Predictions of a model fitted to DFT for real and hypothetical materials (not simulated directly).

ML-DFT-r2SCAN gives FeCo12Zn3 (space group P4/mmm) a DOS spin polarization at E<sub>F</sub> of -57 %.